ML estimates for real and hypothetical materials (not simulated directly)

With ML-HSE06, we obtain for La0.37Si0.33Sc0.3O1.211N0.303 glass (remark: a learned potential made the glass) a predicted gap with tail states of 4.2 eV.
Calculations on Ge48Si52 glass (at.%) with ML-HSE06 (remark: a learned potential made the glass) yield a predicted gap without tail states of 1.9 eV.
Calculations on amorphous As77Mg13Y10 oxynitride with 37% N with ML-HSE06 (remark: a learned potential made the glass) yield a predicted gap with tail states of 3.4 eV.
With ML-r²SCAN, we obtain for amorphous Si59Y35Ti6 oxide (remark: a learned potential made the glass) a predicted gap with tail states of 3.6 eV.
Calculations on amorphous Si55Ta29Ti16 oxynitride with 24% N with ML-HSE06 (remark: a learned potential made the glass) yield a predicted gap with tail states of 3.3 eV.
Calculations on Ga51Ge22As12Se15 glass (at.%) with ML-r2SCAN+D3 (remark: a learned potential made the glass) yield a predicted gap without tail states of 1.6 eV.
With ML-HSE06, we obtain for Ge0.95La0.05O1.562N0.276 glass (remark: a learned potential made the glass) a predicted gap with tail states of 3.8 eV.
Calculations on Ge27Te47S26 glass (at.%) with ML-r2SCAN+D3 (remark: a learned potential made the glass) yield a predicted gap without tail states of 1.2 eV.
Calculations on Ge49Si27Se9S15 glass (at.%) with ML-HSE06 (remark: a learned potential made the glass) yield a predicted gap without tail states of 1.7 eV.
Calculations on Ge26Te31Se43 glass (at.%) with ML-HSE06 (remark: a learned potential made the glass) yield a predicted gap without tail states of 1.8 eV.
With ML-HSE06, we obtain for amorphous As96La4 oxynitride with 20% N (remark: a learned potential made the glass) a predicted gap with tail states of 3.5 eV.
Calculations on Y0.59Ta0.21Si0.2O1.207N0.402 glass with ML-HSE06 (remark: a learned potential made the glass) yield a predicted gap with tail states of 4.0 eV.
With ML-r2SCAN+D3, we obtain for Ga16Ge35As10Te39 glass (at.%) (remark: a learned potential made the glass) a predicted gap without tail states of 1.1 eV.
With ML-HSE06, we obtain for amorphous Ge42Se58 (remark: a learned potential made the glass) a predicted gap without tail states of 2.0 eV.
Calculations on amorphous Sb48Ti26Sc26 oxide with ML-HSE06 (remark: a learned potential made the glass) yield a predicted gap with tail states of 4.1 eV.
Calculations on amorphous Ge39As10Te37Se14 with ML-HSE06 (remark: a learned potential made the glass) yield a predicted gap without tail states of 1.4 eV.
Calculations on Si0.51Sc0.42Y0.07O1.276N0.319 glass with ML-r²SCAN (remark: a learned potential made the glass) yield a predicted gap with tail states of 3.4 eV.
With ML-r²SCAN, we obtain for Ge0.67Al0.33O1.245N0.393 glass (remark: a learned potential made the glass) a predicted gap with tail states of 2.9 eV.
Calculations on La0.51Ga0.49O1.167N0.222 glass with ML-r²SCAN (remark: a learned potential made the glass) yield a predicted gap with tail states of 3.0 eV.
With ML-HSE06, we obtain for (Ta2O5)0.342(SiO2)0.658 glass (remark: a learned potential made the glass) a predicted gap with tail states of 5.0 eV.
Calculations on Ge31As24Te31S14 glass (at.%) with ML-r2SCAN+D3 (remark: a learned potential made the glass) yield a predicted gap without tail states of 1.1 eV.
With ML-r2SCAN+D3, we obtain for Ga4Ge31Te35Se6S24 glass (at.%) (remark: a learned potential made the glass) a predicted gap without tail states of 1.2 eV.
With ML-HSE06, we obtain for amorphous Si64Al23Ti13 oxynitride with 10% N (remark: a learned potential made the glass) a predicted gap with tail states of 3.7 eV.
Calculations on amorphous Se70Sc26Ta4 oxide with ML-HSE06 (remark: a learned potential made the glass) yield a predicted gap with tail states of 4.5 eV.